Estimates, from a fitted model

Table. ML-estimated Young's modulus [gigapascals].
Ba0.92Ni4Sb9.34Sn2.66 = 110
Hg0.4Mo0.6 = 170
N3Au = 24
rhombohedral Nb3.4Co9.6 (#166) = 270
HfZrTaTiC4 = 460
CdSi2 = 90
Cr5Si = 320
cubic MnRh7 (#225) = 340
Hf0.3Ta0.7Si0.94 = 300
Nb3Ge0.87Si0.13 = 220
Mo2AlC = 280
Mn2.46Sn1.54 = 120
Ni4Sb10.57Si1.43 = 110
Y2SiSe2O9 = 120
Ti4MnO4N = 240
Pt6Ni16Si7 = 240
cubic Ge3IN (#221) = 68
Nb0.4Ta0.6C0.87 = 460
Mo5GaC2 = 300
Zr0.26Nb0.74C = 470
SmMn2Ge1.3Si0.7 = 160
Ti3Ni4Ge4 = 210
SrZnSi0.95Ge0.05 = 90
La0.77Co0.23C = 130
WRh = 410
Cr0.97Fe0.03 = 280
Si2As2O = 58
OCuP = 90
Al0.95Zn0.05 = 90
PtI4O12 = 50
Ba4SrO5 = 100
Li3InCl6 = 30